Machine-learning estimates, not calculations

HfO2 (Pca21), one La atom in place of a host Hf atom with a single Lu atom replacing Hf as its nearest neighbour
functional: ML-HSE06
remark: shallow levels aren't counted
E(+2/+1) − E_VBM: 0.42 eV

α-Al2O3, complex of Fe at an Al site and substitutional W on the Al sublattice
functional: surrogate HSE06
remark: shallow levels aren't counted
-3/-4 level, VBM-referenced: 7.81 eV